Learned estimates of DFT results for possibly hypothetical materials (not calculations).

ML-r2SCAN+rVV10 run on C16H14K2F6O5 (space group C2, #5) finished: hydrostatic bulk modulus = 13 GPa
ML-r²SCAN run on Al2InSi2Pt3 (space group Fmm2) finished: hydrostatic bulk modulus = 140 GPa